# A fitted model's guesses for possibly hypothetical materials

With ML-r2SCAN+rVV10, we obtain for a film of Ti2InN(0001) [P6_3/mmc] on chromium tetraboride (101) [Pnnm] (remark: this method failed a lab check) an ideal work of separation of 5.17 J/m².
Calculations on Fm-3m Pt(110) on P-1 HfZrO4(110) [baddeleyite (110)], fit 4 with ML-r2SCAN+rVV10 (remark: this method failed a lab check) yield an ideal work of separation of 1.87 J/m².
With ML-r2SCAN+rVV10, we obtain for a film of tin(101) [I4_1/amd] on RbHgF3(110) [Pm-3m] (remark: this method failed a lab check) an ideal work of separation of 1.17 J/m².
Calculations on a film of tantalum hemicarbide (10-10) [P-3m1] on magnesium(0001) [P6_3/mmc] with ML-r2SCAN+rVV10 (remark: this method failed a lab check) yield an ideal work of separation of 3.05 J/m².
With ML-r2SCAN+rVV10, we obtain for a film of scandium tantalate (110) [P2/c] on SrCaGe(001) [Pnma] (remark: this method failed a lab check) an ideal work of separation of 1.28 J/m².
With ML-r2SCAN+rVV10, we obtain for Pm-3m LaCd(110) on P42/mnm GeO2(110) (remark: this method failed a lab check) an ideal work of separation of 2.50 J/m².
Calculations on Fm-3m Ir(111) on Fm-3m GeTe(111) with ML-r2SCAN+rVV10 (remark: this method failed a lab check) yield an ideal work of separation of 2.16 J/m².
Calculations on a film of scandium oxide (100) [Ia-3] on lead tetrafluoride (001) [I4/mmm] with ML-r2SCAN+rVV10 (remark: this method failed a lab check) yield an ideal work of separation of 1.83 J/m².
Calculations on Fm-3m Li2Se(110) on Im-3m W(110) with ML-r2SCAN+rVV10 (remark: this method failed a lab check) yield an ideal work of separation of 1.61 J/m².
With ML-r2SCAN+rVV10, we obtain for a film of Cu2HgGeS4(001) [I-42m] on sodium nitrate (10-14) [R-3c] (remark: this method failed a lab check) an ideal work of separation of 0.29 J/m².
With ML-r2SCAN+rVV10, we obtain for a film of indium fluoride (01-12) [R-3c] on InSiTe3(0001) [P-31m] (remark: this method failed a lab check) an ideal work of separation of 0.24 J/m².
Calculations on a film of YNiSb(110) [F-43m] on gallium arsenide (100) [F-43m] with ML-r2SCAN+rVV10 (remark: this method failed a lab check) yield an ideal work of separation of 1.64 J/m².